Estimated by a model fitted to DFT

We ran surrogate r2SCAN+rVV10 on R-3m cesium oxide (0001) grown on Pnma TlAgTe(001) and found that its work of separation is 0.3 J/m².
When Fd-3m YNi2(111) on R-3 CaSnF6(01-12) is calculated with surrogate r2SCAN+rVV10 (remark: this method failed a lab check: work of separation), the work of separation is 2.66 J/m².
When R3m NiS(10-11) on I4/mmm NbGa3(112) is calculated with surrogate r2SCAN+rVV10, the work of separation is 1.98 J/m².
When P63mc MoN(10-10) on P42/nmc ZrO2(001) is calculated with surrogate r2SCAN+rVV10 (remark: this method failed a lab check: work of separation), the work of separation is 2.06 J/m².
We ran surrogate r2SCAN+rVV10 on I4/mmm WSi2(110) on Pm-3m ScPd3(100) and found that its work of separation is 3.85 J/m².
When Im-3m molybdenum(110) grown on P6_3/mmc trititanium aluminide (10-10) is calculated with surrogate r2SCAN+rVV10, the work of separation is 4.56 J/m².
When Pm-3m ErMg(100) grown on Cmcm indium phosphate (010) is calculated with surrogate r2SCAN+rVV10 (remark: this method failed a lab check: work of separation), the work of separation is 3.7 J/m².
When P6_3/mmc V2GaC(0001) grown on Cmce cobalt digermanide (201) is calculated with surrogate r2SCAN+rVV10, the work of separation is 4.36 J/m².
When Pm-3m SrMg(110) grown on I4/mcm Ta2Ni(110) is calculated with surrogate r2SCAN+rVV10, the work of separation is 2.42 J/m².
We ran surrogate r2SCAN+rVV10 on Cmcm hafnium disilicide (010) grown on P4/mmm manganese aluminum (201) and found that its work of separation is 3.4 J/m².
When Fd-3m Ge(111) on I4/mmm Sr2ZnN2(110) is calculated with surrogate r2SCAN+rVV10, the work of separation is 1.53 J/m².
We ran surrogate r2SCAN+rVV10 on Fm-3m copper(111) grown on Pnma ZrPtGe(001) and found that its work of separation is 3.11 J/m².